According to ML-r²SCAN, GaBiO3 (space group R-3) has a static dielectric constant of 12.9.
At the ML-PBEsol+U level, monocalcium aluminate (CaAl2O4) (space group P2_1/m) shows a static dielectric constant of 10.4.
At the ML-r2SCAN+rVV10 level, Rb2Ti6NiSe12O9 (space group Cm) shows a static dielectric constant of 20.5.
At the ML-r2SCAN+U and HSE06 level, Co(BF4)F (space group C2/c) shows a static dielectric constant of 4.08.